## amorphous Ti₀.₅₁Ge₀.₄₉O₁.₃₆N₀.₄₃
an ML model of a learned potential results
density: 4.12 g/cm³

## amorphous Si86Y14 oxynitride with 10% N
an ML model of a learned potential results
density: 2.70 g/cm³

## amorphous Si₀.₆₄Sr₀.₃₆O₁.₃₈N₀.₁₇
an ML model of a learned potential results
density: 3.26 g/cm³

## amorphous Si54Ta32Y14 oxynitride with 21% N
an ML model of a learned potential results
density: 4.68 g/cm³

## amorphous Ga15S21Si24Se35Te5
an ML model of a learned potential results
density: 3.26 g/cm³

## amorphous Ge₅₀Se₂₂Si₁₅As₁₃
an ML model of a learned potential results
density: 4.48 g/cm³

## amorphous SiO₂-Al₂O₃-Y₂O₃ (molar ratio 71:22.6:6.5)
an ML model of a learned potential results
density: 2.68 g/cm³

## amorphous Si₀.₈₉Al₀.₁₁O₁.₃N₀.₄₃
an ML model of a learned potential results
density: 2.51 g/cm³

## amorphous Se₅₄S₂₀Si₁₄As₁₂
an ML model of a learned potential results
density: 3.28 g/cm³

## amorphous Te₆₄Si₂₃S₁₃
an ML model of a learned potential results
density: 4.26 g/cm³

## amorphous Ge₃₄S₂₄Si₂₂Se₁₆As₄
an ML model of a learned potential results
density: 3.44 g/cm³

## amorphous Al₂O₃-La₂O₃-Ta₂O₅-SiO₂ (molar ratio 29.9:30.8:26.2:13.1)
an ML model of a learned potential results
density: 5.79 g/cm³

## amorphous GeO₂-SrO (molar ratio 71:29)
an ML model of a learned potential results
density: 3.85 g/cm³

## amorphous La₀.₃₆Nb₀.₃₂Si₀.₃₂O₀.₉₉N₀.₆₆
an ML model of a learned potential results
density: 5.17 g/cm³

## amorphous Si₀.₇₇Sc₀.₁₉Al₀.₀₄O₁.₄₂N₀.₃₁
an ML model of a learned potential results
density: 2.64 g/cm³

## amorphous La53Si27Pt20 oxide
an ML model of a learned potential results
density: 5.32 g/cm³

## amorphous Al₂O₃-SiO₂-TiO₂ (molar ratio 60:30.4:9.6)
an ML model of a learned potential results
density: 2.82 g/cm³

## amorphous Ge₃₆Se₂₆S₂₁Si₉Sb₈
an ML model of a learned potential results
density: 3.97 g/cm³

## Si–Ti–O–N glass (32.5 at.% Si, 1.7 at.% Ti, 60.5 at.% O and 5.3 at.% N)
an ML model of a learned potential results
density: 2.28 g/cm³

## amorphous Al67Mg19Si10Ti4 oxide
an ML model of a learned potential results
density: 2.83 g/cm³

## amorphous La₀.₄₄Sc₀.₃₁Si₀.₂₅O₀.₉₇N₀.₄₄
an ML model of a learned potential results
density: 4.90 g/cm³

## amorphous Ga23Ge37Se40
an ML model of a learned potential results
density: 4.74 g/cm³

## amorphous Si78Ti22 oxide
an ML model of a learned potential results
density: 2.39 g/cm³

## amorphous As17Ga13Se43S27
an ML model of a learned potential results
density: 3.83 g/cm³

## amorphous Se₇₁Ge₁₈As₁₁
an ML model of a learned potential results
density: 3.99 g/cm³

## amorphous La₀.₅Si₀.₅O₁.₅₂N₀.₁₅
an ML model of a learned potential results
density: 4.67 g/cm³

## amorphous Si₀.₈₉Y₀.₁₁O₁.₃₇N₀.₃₉
an ML model of a learned potential results
density: 2.75 g/cm³

## amorphous Te₃₇Ge₃₆Sb₁₉As₈
an ML model of a learned potential results
density: 5.53 g/cm³

## amorphous Y₀.₄₁Si₀.₃₄Al₀.₂₅O₁.₂₁N₀.₃
an ML model of a learned potential results
density: 3.90 g/cm³

## amorphous Sb₃₂Ge₃₀Se₂₆Te₁₂
an ML model of a learned potential results
density: 5.34 g/cm³

## amorphous Te₃₂Si₃₁Ge₃₀Ga₇
an ML model of a learned potential results
density: 4.62 g/cm³

## amorphous SrO-SiO₂-Ta₂O₅-Sc₂O₃ (molar ratio 46:39.1:10.3:4.6)
an ML model of a learned potential results
density: 4.52 g/cm³